Rough figures, taken from calculations and perturbed at random

crystal  space group  system  functional  remark  result
CaF2  -  Zn interstitial in the 0 charge state, fluorite-type  approximate HSE06  -  migration barrier (in all three dimensions) 0.69 eV
Al2O3  C2/m  interstitial Si atoms in the +4 charge state, θ-phase  approximate r2SCAN  In r2SCAN a form with the displaced host atom further from the guest, or the host further rearranged, lies up to 0.2 eV below the lowest compact form  migration energy (along [0 1 0]) 1.65 eV
ZrSiO4  I41/amd  Ge migration by the interstitial mechanism, zircon-type, charge +4  approximate r2SCAN  r2SCAN's barrier changed by +0.51 eV from the smaller supercell to the larger, so it may not be converged in the cell's size  migration barrier (along [0 0 1]) 1.18 eV
TiO2  P42/mnm  Ni migration by the interstitial mechanism, rutile, charge +2, unpaired electrons: 2  approximate r2SCAN  By the program's test, r2SCAN's top is a crossing of two electronic states, and not a smooth saddle  energy barrier for diffusion (excluding formation) (along [0 0 1]) 0.95 eV